Machine-learning estimates, not calculations

We ran surrogate r2SCAN+rVV10 on Pnma LaLuO3(100) on F-43m CdS(100) and found that its work per unit area to separate the interface into two free surfaces is 0.8 J/m². We ran surrogate r2SCAN+rVV10 on PtSn(10-10) deposited on TlInTe2(110) (remark: this method failed a lab check: work of separation) and found that its work per unit area to separate the interface into two free surfaces is 1.1 J/m².